Surrogate-model predictions for real and hypothetical materials

ML-r²SCAN+U shifted to the HSE06 gap predicts that Ba2CdCl6 (space group C2/c) has a limiting efficiency of a 0.5-micrometre-thick solar cell based on the direct absorption spectrum of 0.0 %. ML-r²SCAN+rVV10 shifted to the HSE06 gap gives RbK2TlBr4 (space group P2/m, no. 10) a limiting efficiency of a 0.5-micrometre-thick solar cell based on the direct absorption spectrum of 0.0 %. ML-r²SCAN+U shifted to the HSE06 gap predicts that Ba4Cr2NbMoO12 (space group Cmmm, no. 65) has a limiting efficiency of a 0.5-micrometre-thick solar cell based on the direct absorption spectrum of 9.5 %. ML-r²SCAN+rVV10 shifted to the HSE06 gap predicts that Tl2CaCl8 (space group C2/m, no. 12) has a limiting efficiency of a 0.5-micrometre-thick solar cell based on the direct absorption spectrum of 1.9 %. ML-r²SCAN shifted to the HSE06 gap predicts that Ba2YF7 (space group P21/c, no. 14) has a limiting efficiency of a 0.5-micrometre-thick solar cell based on the direct absorption spectrum of 0.0 %. ML-r²SCAN+rVV10 shifted to the HSE06 gap predicts that CsScSe2 (space group R-3m, no. 166) has a limiting efficiency of a 0.5-micrometre-thick solar cell based on the direct absorption spectrum of 3.6 %. ML-r²SCAN+rVV10 shifted to the HSE06 gap gives C14H14O2Ge (space group P-1) a limiting efficiency of a 0.5-micrometre-thick solar cell based on the direct absorption spectrum of 0.0 %. ML-r²SCAN shifted to the HSE06 gap predicts that Rb5Au2F12 (space group C2/m) has a limiting efficiency of a 0.5-micrometre-thick solar cell based on the direct absorption spectrum of 9.4 %. ML-r²SCAN+rVV10 shifted to the HSE06 gap gives K2Pb3(CO3)3F2 (space group P63/mmc, no. 194) a limiting efficiency of a 0.5-micrometre-thick solar cell based on the direct absorption spectrum of 0.0 %. ML-r²SCAN+rVV10 shifted to the HSE06 gap gives AsSCl (space group P21/c, no. 14) a limiting efficiency of a 0.5-micrometre-thick solar cell based on the direct absorption spectrum of 2.7 %. ML-r²SCAN+U+rVV10 shifted to the HSE06 gap gives K2UCl5 (space group Pnma, no. 62) a limiting efficiency of a 0.5-micrometre-thick solar cell based on the direct absorption spectrum of 1.9 %. ML-r²SCAN+rVV10 shifted to the HSE06 gap predicts that BaCa2Te2Se (space group Pnma) has a limiting efficiency of a 0.5-micrometre-thick solar cell based on the direct absorption spectrum of 5.1 %. ML-r²SCAN+rVV10 shifted to the HSE06 gap gives Ca2CdSe3 (space group Cc, no. 9) a limiting efficiency of a 0.5-micrometre-thick solar cell based on the direct absorption spectrum of 3.1 %. ML-r²SCAN shifted to the HSE06 gap gives Cu3V2O8 (space group P-1, no. 2) a limiting efficiency of a 0.5-micrometre-thick solar cell based on the direct absorption spectrum of 1.8 %. ML-r²SCAN+rVV10 shifted to the HSE06 gap predicts that C4H8Cl2NpO3 (space group C2/c, no. 15) has a limiting efficiency of a 0.5-micrometre-thick solar cell based on the direct absorption spectrum of 1.5 %. ML-r²SCAN+rVV10 shifted to the HSE06 gap predicts that ordered CsI0.2Br0.8 (space group Immm, no. 71) has a limiting efficiency of a 0.5-micrometre-thick solar cell based on the direct absorption spectrum of 0.0 %. ML-r²SCAN+rVV10 shifted to the HSE06 gap gives SrLaLiS3 (space group Cmcm, no. 63) a limiting efficiency of a 0.5-micrometre-thick solar cell based on the direct absorption spectrum of 1.2 %. ML-r²SCAN+U shifted to the HSE06 gap gives Cu4PbNiO6 (space group C2, no. 5) a limiting efficiency of a 0.5-micrometre-thick solar cell based on the direct absorption spectrum of 17.6 %. ML-r²SCAN+rVV10 shifted to the HSE06 gap predicts that K3H3Br2Cl (space group C2/m, no. 12) has a limiting efficiency of a 0.5-micrometre-thick solar cell based on the direct absorption spectrum of 0.0 %. ML-r²SCAN+rVV10 shifted to the HSE06 gap predicts that C10H14O3Se2 (space group P21, no. 4) has a limiting efficiency of a 0.5-micrometre-thick solar cell based on the direct absorption spectrum of 0.1 %. ML-r²SCAN+U shifted to the HSE06 gap gives BiNiO(AsO4) (space group P-1, no. 2) a limiting efficiency of a 0.5-micrometre-thick solar cell based on the direct absorption spectrum of 0.0 %. ML-r²SCAN+rVV10 shifted to the HSE06 gap predicts that K2SnTeSe2 (space group Cmcm, no. 63) has a limiting efficiency of a 0.5-micrometre-thick solar cell based on the direct absorption spectrum of 16.3 %. ML-r²SCAN+rVV10 shifted to the HSE06 gap predicts that SrYO2I (space group Cm, no. 8) has a limiting efficiency of a 0.5-micrometre-thick solar cell based on the direct absorption spectrum of 0.1 %. ML-r²SCAN+rVV10 shifted to the HSE06 gap gives Na3K3MgCl8 (space group R-3m, no. 166) a limiting efficiency of a 0.5-micrometre-thick solar cell based on the direct absorption spectrum of 0.0 %. ML-r²SCAN+U shifted to the HSE06 gap gives PbCo(ReO3)2 (space group Cm, no. 8) a limiting efficiency of a 0.5-micrometre-thick solar cell based on the direct absorption spectrum of 22.7 %. ML-r²SCAN+rVV10 shifted to the HSE06 gap predicts that KSnTe3 (space group P-1) has a limiting efficiency of a 0.5-micrometre-thick solar cell based on the direct absorption spectrum of 23.5 %. ML-r²SCAN+U shifted to the HSE06 gap gives Fr2NaNiF6 (space group I4/mmm, no. 139) a limiting efficiency of a 0.5-micrometre-thick solar cell based on the direct absorption spectrum of 1.7 %. ML-r²SCAN shifted to the HSE06 gap gives RbSiH3 (space group Pnma, no. 62) a limiting efficiency of a 0.5-micrometre-thick solar cell based on the direct absorption spectrum of 2.8 %. ML-r²SCAN+rVV10 shifted to the HSE06 gap gives K4ThO4 (space group C2/m) a limiting efficiency of a 0.5-micrometre-thick solar cell based on the direct absorption spectrum of 2.3 %. ML-r²SCAN+rVV10 shifted to the HSE06 gap gives ordered BaAgSb0.5As0.5 (space group P-1, no. 2) a limiting efficiency of a 0.5-micrometre-thick solar cell based on the direct absorption spectrum of 14.8 %. ML-r²SCAN+rVV10 shifted to the HSE06 gap predicts that CsMgHgS3 (space group Pc, no. 7) has a limiting efficiency of a 0.5-micrometre-thick solar cell based on the direct absorption spectrum of 13.0 %. ML-r²SCAN+rVV10 shifted to the HSE06 gap gives KCl3 (space group C2/m, no. 12) a limiting efficiency of a 0.5-micrometre-thick solar cell based on the direct absorption spectrum of 0.5 %.